TiV4Se8 (P-1), (010) surface | ML-r²SCAN | work function φ: 5.23 eV
Zr-La-Hf-O-N glass (cation ratio Zr:La:Hf = 56:36:8, N/(N+O) = 0.41) | ML-r2SCAN+rVV10 (remark: a learned potential made the glass) | mass density: 6.09 g/cc
CoS (F-43m, cubic), (110) slab | ML-r²SCAN | ionization energy: 5.66 eV
ZnLi2F4 (Fd-3m, cubic) | ML-r²SCAN (remark: without LO-TO splitting) | ω_max(Γ): 543 cm⁻¹